Estimated by a model fitted to DFT

We ran ML-predicted r2SCAN+rVV10 on Pm-3n V3Ge(111) on Pm-3n V3Si(100) and found that its work of separation is 4.5 J m-2.